Estimated by a model fitted to DFT

At the ML-estimated HSE06 level, Cu replacing Si paired with Sn replacing Si in sinoite (Si₂N₂O) (remark: shallow levels aren't counted) shows a (3-/5-) level relative to the valence band maximum of 6.04 eV. At the ML-estimated HSE06 level, In replacing Ga paired with an interstitial Mn atom in β-Ga₂O₃ (#12) shows a complex binding energy (energy released on pairing) for In(Ga)⁰ + Mnᵢ³⁺ ⇌ (In(Ga)–Mnᵢ)³⁺ of -0.09 eV.